ML-r²SCAN gives intermetallic LuMgTa2Ru (P-3m1) a ρ(300 K) of 43.4 uOhm cm. ML-r²SCAN gives Ti3Sr on amorphous Al2O3 (remark: a learned potential made the glass; this method failed a lab check) an effective work function of 3.22 eV. ML-r2SCAN+rVV10 gives Bi2Cs3P3S12 (P2_1/c) a ΔEf of -0.79 eV atom⁻¹. ML-r²SCAN gives Bi6Br3O19RuY5 (P2_1) (absolute temperature 300 K) a κ_lat without phonon-isotope scattering of 1.29 W/(m K). ML-HSE06 gives H4O6Sc2Sr (C2/c) an estimated bandgap of 5.85 eV. ML-r²SCAN gives an amorphous SiO2–HfO2 dielectric stack incorporating a layer of Pm–Sc–O with cation fractions of 75% Pm and 25% Sc (remark: a learned potential made the glass; this method failed a lab check; the HfO2 is largely crystalline) a threshold voltage shift ΔVth of -0.469 V. ML-r²SCAN predicts that a (1 1 0) slab of pyrochlore O7Sm2Sn2 has a γ_surf of 1.77 J m⁻². ML-r²SCAN predicts that an amorphous SiO2–HfO2 dielectric stack incorporating a layer of Yb–Be–O with cation fractions of 75% Yb and 25% Be (remark: a learned potential made the glass; this method failed a lab check; the HfO2 is largely crystalline) has a threshold voltage shift ΔVth of -0.227 V.